Estimated by a model fitted to DFT

monoclinic zirconia in P2_1/c, manganese substituting for zirconium neighboring tungsten substituting for zirconium (Mn_{Zr}–W_{Zr}) | ML-estimated DFT-HSE06 | pairing energy (positive if bound) for (Mn_{Zr}–W_{Zr})⁻³ from Mn_{Zr}⁻² + W_{Zr}⁻¹: -0.1 eV